Predictions of a model fitted to DFT for known or invented materials (not simulated directly)

ML-r2SCAN with HSE06's shift run on amorphous Y70Hf30 oxide (remark: a learned potential made the glass; this method failed a lab check) finished: estimated Tauc-plot optical bandgap = 5.41 eV
ML-r2SCAN with HSE06's shift run on La21Y18.9Ca3O45.7N11.4 glass (remark: a learned potential made the glass; this method failed a lab check) finished: estimated Tauc-plot optical bandgap = 3.14 eV
ML-r2SCAN with HSE06's shift run on amorphous As7Se79S14 (remark: a learned potential made the glass; this method failed a lab check) finished: estimated Tauc-plot optical bandgap = 1.54 eV
ML-r2SCAN with HSE06's shift run on amorphous B48Si38Ti14 oxide (remark: a learned potential made the glass; this method failed a lab check) finished: estimated Tauc-plot optical bandgap = 5.04 eV
ML-r2SCAN with HSE06's shift run on amorphous Ge30Sb22Se21S27 (remark: a learned potential made the glass; this method failed a lab check) finished: estimated Tauc-plot optical bandgap = 0.85 eV
ML-r2SCAN with HSE06's shift run on amorphous Ga14Se49Te37 (remark: a learned potential made the glass; this method failed a lab check) finished: estimated Tauc-plot optical bandgap = 0.78 eV
ML-r2SCAN with HSE06's shift run on zirconium aluminum hafnium oxide glass (Zr0.39Al0.32Hf0.29O1.84) (remark: a learned potential made the glass; this method failed a lab check) finished: estimated Tauc-plot optical bandgap = 5.34 eV
ML-r2SCAN with HSE06's shift run on Si32.2La5.7O40.4N21.7 glass (remark: a learned potential made the glass; this method failed a lab check) finished: estimated Tauc-plot optical bandgap = 5.15 eV
ML-r2SCAN with HSE06's shift run on Ti-Al-O glass (cation ratio Ti:Al = 78:22) (remark: a learned potential made the glass; this method failed a lab check) finished: estimated Tauc-plot optical bandgap = 4.06 eV
ML-r2SCAN with HSE06's shift run on amorphous Cu42Al38Si20 oxide (remark: a learned potential made the glass; this method failed a lab check) finished: estimated Tauc-plot optical bandgap = 4.08 eV
ML-r2SCAN with HSE06's shift run on Al26Mg23.1O28.5N22.4 glass (remark: a learned potential made the glass; this method failed a lab check) finished: estimated Tauc-plot optical bandgap = 3.57 eV
ML-r2SCAN with HSE06's shift run on hafnium yttrium titanium oxide glass (Hf0.7Y0.17Ti0.13O1.915) (remark: a learned potential made the glass; this method failed a lab check) finished: estimated Tauc-plot optical bandgap = 4.42 eV